Rough figures, taken from calculations and perturbed at random.

In this work, the formation energy of a vacancy for vacancy-mediated aluminum diffusion on the tungsten sublattice in cubic tungsten (Im$\bar{3}$m, bcc) at the approximate DFT-r2SCAN level is about 3.76 eV.
In approximate DFT-r2SCAN, the formation energy of a vacancy associated with vacancy-mediated titanium diffusion on the niobium sublattice in cubic niobium (Im$\bar{3}$m, bcc) is 3.13 eV.
What does approximate DFT-r2SCAN give for the formation energy of a vacancy of vacancy-mediated zinc diffusion on the silver sublattice in cubic silver (Fm$\bar{3}$m, fcc)? about 0.8 eV.
The short answer is that the approximate DFT-r2SCAN formation energy of a vacancy for vacancy-mediated rhenium diffusion on the ruthenium sublattice in hexagonal ruthenium (P6$_{3}$/mmc, hcp) is 2.83 eV.
Approximate DFT-r2SCAN predicts the formation energy of a vacancy for vacancy-mediated aluminum diffusion on the platinum sublattice in cubic platinum (Fm$\bar{3}$m, fcc) to be about 0.4 eV.
The formation energy of a vacancy that approximate DFT-r2SCAN assigns to Co migration by the vacancy mechanism in Rh (Fm-3m, fcc, on Rh's site, paired with a vacancy of Rh) is 1.8 eV.
For vacancy-mediated tin diffusion on the tantalum sublattice in cubic tantalum (Im$\bar{3}$m, bcc), the formation energy of a vacancy at the approximate DFT-r2SCAN level of theory is about 3.01 eV.
Question: For Ru migration by the vacancy mechanism in W (Im-3m, bcc, on W's site, paired with a vacancy of W), what is the formation energy of a vacancy in approximate DFT-r2SCAN? Answer: about 3.73 eV.
The value we adopt for the approximate DFT-r2SCAN formation energy of a vacancy of vacancy-mediated silver diffusion on the nickel sublattice in cubic nickel (Fm$\bar{3}$m, fcc) is 1.31 eV.
For vacancy-mediated tin diffusion on the nickel sublattice in cubic nickel (Fm$\bar{3}$m, fcc), we find the approximate DFT-r2SCAN formation energy of a vacancy to be about 1.3 eV.
The table lists the approximate DFT-r2SCAN formation energy of a vacancy for vacancy-mediated copper diffusion on the nickel sublattice in cubic nickel (Fm$\bar{3}$m, fcc) as 1.37 eV.
If approximate DFT-r2SCAN is used for vacancy-mediated gallium diffusion on the nickel sublattice in cubic nickel (Fm$\bar{3}$m, fcc), the resulting formation energy of a vacancy is 1.7 eV.
This section concerns vacancy-mediated rhenium diffusion on the niobium sublattice in cubic niobium (Im$\bar{3}$m, bcc), whose formation energy of a vacancy in approximate DFT-r2SCAN is about 2.72 eV.
Result for vacancy-mediated vanadium diffusion on the iridium sublattice in cubic iridium (Fm$\bar{3}$m, fcc), approximate DFT-r2SCAN level, formation energy of a vacancy: 1.49 eV.
We report the approximate DFT-r2SCAN formation energy of a vacancy for vacancy-mediated magnesium diffusion on the copper sublattice in cubic copper (Fm$\bar{3}$m, fcc) as about 0.95 eV.
What does approximate DFT-r2SCAN give for the formation energy of a vacancy of Re migration by the vacancy mechanism in Mo (Im-3m, bcc, on Mo's site, paired with a vacancy of Mo)? about 2.8 eV.
For reference, the approximate DFT-r2SCAN formation energy of a vacancy for vacancy-mediated cobalt diffusion on the iridium sublattice in cubic iridium (Fm$\bar{3}$m, fcc) is 1.59 eV.
Based on approximate DFT-r2SCAN, the formation energy of a vacancy for vacancy-mediated zinc diffusion on the nickel sublattice in cubic nickel (Fm$\bar{3}$m, fcc) is estimated at about 1.7 eV.
